Calculated results with some random noise added

Compound  Case  Method  (+1/0) level relative to the valence band maximum [eV]
monoclinic hafnium oxide  Nb<sub>Hf</sub>-Si<sub>Hf</sub> associate  approximate HSE06  3.98